In place of calculations or measurements, all entries below give a machine-learned model's estimate of what the named method would yield. Some random noise has been added.

With ML-HSE06 hybrid DFT, the binding energy (energy cost of separating the pair) for neutral pair from neutral constituents for Nb_{Ge}–F_{i} in Ge is about 1.8 eV.
For Si containing a single iron interstitial attached to a cluster of two Te substituted next to a vacancy, the interstitial trapping energy (energy before capture minus energy after, neutral charge states throughout) expected from ML-HSE06 hybrid DFT is 2.2 eV.
For reference, the ML-HSE06 hybrid DFT total cluster binding energy for a vacant site bordered by one Al and one Sn in substitutional positions in diamond cubic Si (Fd-3m) (remark: all defects neutral) is about 2.4 eV.
For the defect in Ge (germanium) made by adding the Cu_i defect to a vacant site bordered by three S in substitutional positions, ML-HSE06 hybrid DFT gives the trap binding energy (last interstitial only, all species neutral, positive if trapped) as about 2.50 eV.
With the ML-HSE06 hybrid DFT functional, the pair binding energy for neutral defects (> 0 is attractive) for the Sn–F complex (Sn_{Si}–F_{Si}) in diamond cubic Si works out to 1.06 eV.
For the (Ca$_{Si}$–Mn$_{i}$) defect complex in zinc blende Si$_{0.5}$Ge$_{0.5}$ (alloy in an ordered configuration), ML-HSE06 hybrid DFT gives the pair binding energy (neutral defects, isolated defects minus complex) as 2.0 eV.
Evaluating the neutral-interstitial binding energy for the zirconium interstitial added to the BiV cluster in diamond-cubic Ge (Fd-3m) with ML-HSE06 hybrid DFT gives 2.7 eV.
